{"formula": "VAlNb4", "sg": "Immm", "xc": "ML-r2SCAN", "highest plasma frequency [eV]": 4.67}
{"formula": "YRh2Al", "sg": "Pmma", "xc": "ML-r2SCAN", "highest plasma frequency [eV]": 4.20}
{"formula": "Sc12Cd2Ir5Rh5", "sg": "P1", "xc": "ML-r2SCAN", "highest plasma frequency [eV]": 3.14}
{"formula": "Sr2Pd5Cu", "sg": "I4mm", "xc": "ML-r2SCAN", "highest plasma frequency [eV]": 3.52}
{"formula": "Y3Ru2Cr4", "sg": "C2/m", "xc": "ML-r2SCAN", "highest plasma frequency [eV]": 2.44}
{"formula": "Ba2Ni2Zn", "sg": "C2/c", "xc": "ML-r2SCAN", "highest plasma frequency [eV]": 2.84}
{"formula": "Fe3Pt2Al4", "sg": "C2/m", "xc": "ML-r2SCAN", "highest plasma frequency [eV]": 4.23}
{"formula": "Pt3BiCo", "sg": "Pmc2_1", "xc": "ML-r2SCAN", "highest plasma frequency [eV]": 3.88}
{"formula": "FeNi5Pt6", "sg": "P-3m1", "xc": "ML-r2SCAN", "highest plasma frequency [eV]": 6.54}
{"formula": "Mg4CdSn", "sg": "C2/m", "xc": "ML-r2SCAN", "highest plasma frequency [eV]": 7.22}
{"formula": "Y2Rh3CuSi4", "sg": "P-4m2", "xc": "ML-r2SCAN", "highest plasma frequency [eV]": 5.09}
{"formula": "Li2Cu2TiSe4", "sg": "C2/m", "xc": "ML-r2SCAN", "highest plasma frequency [eV]": 0.78}